C18H20Cu2I2N2O4Se2 (P-1, No. 2), (10-1) slab, from the bulk band edges | ML-HSE06 | ionization potential: 5.41 eV